Properties predicted by machine learning for real and hypothetical materials (not simulated directly).

Task: estimate the ML-r²SCAN result for CoTmGe2 (space group Cmcm, No. 63).
Answer: modulus of rigidity (G) 45.6 GPa

Q: What does ML-r2SCAN and r2SCAN+rVV10 give for Pr4K2O2Cl9 (space group P21/m, No. 11)?
A: The electronic dielectric constant is 3.88.

Task: estimate the ML-r2SCAN+rVV10 result for the Sb2C5F11 (1 1 0) surface (space group C2/c, No. 15).
Answer: γ_surf 0.12 J/m^2

Task: estimate the ML-r2SCAN with HSE06's shift result for amorphous Hf27Sb12La61 (remark: a learned potential made the glass; this method failed a lab check).
Answer: predicted Tauc bandgap E_g 2.28 eV

Task: estimate the ML-r²SCAN result for non-crystalline 72.8SiO2-15.6Ta2O5-11.6TiO2 (mol%) (remark: a learned potential made the glass).
Answer: predicted E_g including tail states 3.75 eV

Q: What does ML-r2SCAN with HSE06's shift give for amorphous Sn0.43Al0.29Si0.28O1.86 (remark: a learned potential made the glass; this method failed a lab check)?
A: The predicted Tauc bandgap E_g is 3.47 eV.

Task: estimate the ML-r²SCAN result for CaAs2 (space group Pa-3, No. 205).
Answer: r2SCAN high-frequency relative permittivity 9.7

Q: What does ML-r2SCAN+rVV10 give for the iridium(111)/single-layer zirconium nitride chloride junction?
A: The unrelaxed W_sep is 0.38 J/m^2.

Task: estimate the ML-HSE06+SOC result for the indium arsenide/In0.375Al0.625As0.375Sb0.625 interface, pseudomorphic on InP(110) (remark: this method failed a lab check).
Answer: valence band discontinuity ΔE_v (positive if higher in InAs) -0.27 eV

Q: What does ML-r2SCAN+rVV10 give for Cs3SbSe2O2 (space group C2/c, No. 15) (remark: without LO-TO splitting)?
A: The highest optical phonon frequency at Γ is 672 cm⁻¹.

Q: What does ML-r²SCAN give for TaVB4 (space group Immm)?
A: The formation energy per atom is -0.74 eV atom⁻¹.

Task: estimate the ML-r²SCAN result for the Ag3Hf (1 1 1) surface (space group Pm-3m, No. 221).
Answer: workfunction 4.33 eV